Neural-network predictions for possibly hypothetical materials (not simulated directly).

ML-r2SCAN run on CuBGeS (Cc, monoclinic) finished: static relative permittivity = 14
ML-r2SCAN+U and HSE06 run on Mg14YVO16 (P4/mmm, tetragonal) finished: static relative permittivity = 12
ML-r2SCAN run on MgZrTa2Mo3O17 (P-1, triclinic) finished: static relative permittivity = 19
ML-r2SCAN run on TiSnO4 (Pmm2, orthorhombic) finished: static relative permittivity = 45
ML-r2SCAN+U, with HSE06's ε∞ run on Cd3Cu3Mo5O21 (Cm) finished: static relative permittivity = 10
ML-r2SCAN run on Ba2Na2PoSF2 (P-1, triclinic) finished: static relative permittivity = 11
ML-r2SCAN+U+rVV10 and PBEsol+U run on Ni(YO4)2 (C2/m, monoclinic) finished: static relative permittivity = 14
ML-r2SCAN run on NaPtAsS4 (I4/mcm, tetragonal) finished: static relative permittivity = 8
ML-r2SCAN and HSE06 run on Ga3AuO6 (P-1, triclinic) finished: static relative permittivity = 11
ML-r2SCAN run on C19H12N2O2S (P-1, triclinic) finished: static relative permittivity = 4.3
ML-r2SCAN run on ordered Cs1.2K0.8MgCl4 (Fd-3m, cubic) finished: static relative permittivity = 7
ML-r2SCAN run on C2ONSF (Pca21) finished: static relative permittivity = 3.6
ML-r2SCAN and HSE06 run on ordered AgCd0.5Zn0.5F4 (P-1, triclinic) finished: static relative permittivity = 7
ML-r2SCAN run on KYHf3CN4 (R-3m, rhombohedral) finished: static relative permittivity = 40
ML-HSE06+D3 run on RbKAgP (Cm, monoclinic) finished: static relative permittivity = 10
ML-HSEsol run on InGe2S4 (P4/nnc, tetragonal) finished: static relative permittivity = 11
ML-r2SCAN+U+rVV10 and HSE06 run on Cs2Mn4V15Cl41 (P21212, orthorhombic) finished: static relative permittivity = 6.2
ML-r2SCAN and r2SCAN+rVV10 run on NaMgIrH6 (P4/nmm) finished: static relative permittivity = 9
ML-r2SCAN and r2SCAN+rVV10 run on CsAlZrSe3 (P2, monoclinic) finished: static relative permittivity = 14
ML-r2SCAN and PBEsol+U run on Ba2Ca4O3F6 (P21/c, monoclinic) finished: static relative permittivity = 13
ML-r2SCAN and r2SCAN+rVV10 run on LiTlBa2Mg4Mo2O8(PO4)4 (R3, rhombohedral) finished: static relative permittivity = 9
ML-r2SCAN run on Na2PbGeS4 (Ama2, orthorhombic) finished: static relative permittivity = 23
ML-r2SCAN run on BAsO4 (P3121, trigonal) finished: static relative permittivity = 6.3
ML-r2SCAN run on GaSiO3 (P-31m, trigonal) finished: static relative permittivity = 8